Formula; Symmetry; Functional; Specific heat at constant volume at 298 K [J g⁻¹ K⁻¹]
thallium copper zinc sulfide TlCuZn₁₀S₁₂; P3; ML-DFT-r2SCAN; 0.41
K₄US₂(PS₄)₂; P-1; ML-DFT-r2SCAN; 0.49
intermetallic BaCrCa₂; P4/nmm; ML-DFT-r2SCAN; 0.37
tantalum gold selenide Ta₅AuSe; F-43m; ML-DFT-r2SCAN; 0.14
Li2Cu2O(SO4)2; P42; ML-DFT-r2SCAN; 0.72
barium gadolinium erbium sulfide Ba₃GdErS₆; R-3c; ML-r2SCAN+rVV10; 0.28
Ba₂CaFeO₄F; P1; ML-DFT-r2SCAN; 0.42
Na₃WO₄Br; P2/c; ML-DFT-r2SCAN; 0.47
Ag₃VSe₂S₂; Cmm2; ML-DFT-r2SCAN; 0.31
ArCs₂Tl₂Sn₂Te₉Pd; P2₁; ML-r2SCAN+rVV10; 0.19
samarium cobalt antimonide SmCo₃Sb₄; Pm; ML-DFT-r2SCAN; 0.23
mercury zinc selenide HgZn₂Se₃; Cc; ML-r2SCAN+rVV10; 0.25
BaMn₂FeTi₂O₉; P1; ML-r2SCAN+U; 0.54
CaCrSbO₆; P4₂nm; ML-r2SCAN+U; 0.54
AlNi₂BP₂O₁₀; P2₁/m; ML-r2SCAN+U; 0.65
Ti2N2S; P-3m1; ML-DFT-r2SCAN; 0.61
NiCO₃; Pnma; ML-r2SCAN+U; 0.64
Ba8PdN4; F-43m; ML-DFT-r2SCAN; 0.24
Cu4MnSi2S7; C2; ML-DFT-r2SCAN; 0.52
CdZnGe₂Sb₄; I-4; ML-r2SCAN+rVV10; 0.23
Mn8CN7; Fm-3m; ML-DFT-r2SCAN; 0.56
sodium technetium oxide Na₅TcO₆; C2/m; ML-DFT-r2SCAN; 0.79
K3MnF7; P4/mbm; ML-r2SCAN+U; 0.76
FrVCl3; P63/mmc; ML-r2SCAN+U+rVV10; 0.32
YAgSe2; Pmn21; ML-r2SCAN+rVV10; 0.27
Co2HgSiTe4; I-42m; ML-r2SCAN+rVV10; 0.22
cesium dysprosium silver sulfide CsDy₂Ag₃S₅; Cmcm; ML-r2SCAN+rVV10; 0.27
silver aluminum oxide AgAlO₂; P2/c; ML-r2SCAN+U; 0.44
zirconium boride ZrB₁₂; Fm-3m; ML-DFT-r2SCAN; 0.74
gadolinium indium oxide Gd₃InO₆; Cmc2₁; ML-DFT-r2SCAN; 0.30
lanthanum manganese boride LaMn₄B; P6/mmm; ML-DFT-r2SCAN; 0.37
CsPdAsS4; I4/mcm; ML-DFT-r2SCAN; 0.36